A fitted model's guesses (not calculations):

RhY (space group P6₃/mmc, #194)
functional: ML-r²SCAN+rVV10
absorption cross section per unit volume of a small sphere in water from 700 to 1350 nm: 5.89 μm²/μm³